At the ML-r2SCAN level, Y2AgPd4Se3S in R-3 shows a states at Fermi level of 0.348 per eV per atom.

At the ML-HSE06 level, Ba6Sb3N in P21/c shows a predicted least direct gap with spin-orbit coupling of 1.29 eV.

At the ML-r²SCAN + SOC level, CeCaSbN in P4/nmm shows a conduction spin splitting coefficient α of 0.0000 eV Å.

According to ML-r2SCAN, Pd3Rh2Al in Fd-3m has a mean phonon frequency of 167 cm-1.